Estimated by a model fitted to DFT

According to ML-predicted r2SCAN+rVV10, an YIr2(111) [Fd-3m]/Ni(111) [Fm-3m] junction has a separation work of 3.6 J m-2.
At the ML-predicted r2SCAN+rVV10 level, CoAl(110) in contact with α-silicon nitride-structured Si3N4(10−10) (remark: this method failed its lab check) shows an ideal work of separation (W_sep) of 2.6 J m-2.
According to ML-predicted r2SCAN+rVV10, an YB12(111) [Fm-3m]/TcP3(100) [Pnma] junction (remark: this method failed a lab check: work of separation) has a separation work of 2.7 J m-2.
At the ML-predicted r2SCAN+rVV10 level, a Lu(0001) [P6_3/mmc]/MgSiAs2(100) [I-42d] junction (remark: this method failed a lab check: work of separation) shows a separation work of 2.6 J m-2.
At the ML-predicted r2SCAN+rVV10 level, a TaSi2(0001) [P6_422]/Li(110) [Im-3m] junction shows a separation work of 2.1 J m-2.
At the ML-predicted r2SCAN+rVV10 level, a LaPt2(111) [Fd-3m]/Bi2Te2Se(0001) [R-3m] junction (remark: this method failed a lab check: work of separation) shows a separation work of 1.4 J m-2.
At the ML-predicted r2SCAN+rVV10 level, an Au2O3(100) [Fdd2]/PbTiO3(100) [P4mm] junction shows a separation work of 1.1 J m-2.
According to ML-predicted r2SCAN+rVV10, a Mo2B(211) [I4/mcm]/PbSe(110) [Fm-3m] junction (remark: this method failed a lab check: work of separation) has a separation work of 1.9 J m-2.